Output of a DFT surrogate for known or invented materials (not first-principles results):

Formula	Functional	Remark	Result
amorphous Al68Si28Sr4 oxide	ML-HSE06	a learned potential made the glass	estimated electronic gap counting tail states 5.4 eV
diiridium phosphide/gallium nitride (0001) metal-semiconductor junction	ML-r²SCAN with HSE06 band edges	this method failed a lab check	electron injection barrier 0.9 eV